Au<sub>2</sub>Mg<sub>2</sub>As<sub>3</sub>P (C2, monoclinic) by ML-r²SCAN+rVV10 and r²SCAN → 44 component of the elastic stiffness tensor in Voigt notation 24.0 GPa